Estimates for ideal, clean interfaces

Crystal	Theory	Remark	Work of separation [J/m²]
trigonal HfS$_2$(0001) covered by CrB-type NiB(111)	ML-r²SCAN+rVV10	this method failed a lab check: work of separation	0.4
Fm-3m Co2MnSi(111) on P6222 NbSi2(10-11)	ML-r²SCAN+rVV10	-	4.6
orthorhombic V$_3$B$_4$(001) covered by orthorhombic Zr$_3$AlN(021)	ML-r²SCAN+rVV10	-	4.6
ε-GaSe(0001) covered by trigonal Ag$_2$F(01$\bar{1}$1)	ML-r²SCAN+rVV10	this method failed a lab check: work of separation	0.6
TiAl(101) on PtSi(011) (MnP structure)	ML-r²SCAN+rVV10	this method has passed no lab check, and failed one on pairs that react	2.9
cubic Ir(111) covered by rock-salt LaBi(100)	ML-r²SCAN+rVV10	-	2.7
trigonal Mg$_4$Ta$_2$O$_9$(0001) covered by hexagonal TaB$_2$(0001)	ML-r²SCAN+rVV10	this method failed a lab check: work of separation	2.2
cubic SrSe(100) covered by orthorhombic MoP$_2$(010)	ML-r²SCAN+rVV10	this method failed a lab check: work of separation	0.5
P42/mnm Ti2N(110) on I4/mmm TiAl3(101)	ML-r²SCAN+rVV10	-	3.8
fcc Au(111) covered by hexagonal WC(10$\bar{1}$0)	ML-r²SCAN+rVV10	-	2.4
β-W(111) covered by cubic Nb$_3$Ge(111)	ML-r²SCAN+rVV10	-	6.2
hexagonal WS$_2$(0001) covered by hexagonal Hf$_5$Si$_3$(10$\bar{1}$0)	ML-r²SCAN+rVV10	this method failed a lab check: work of separation	1.8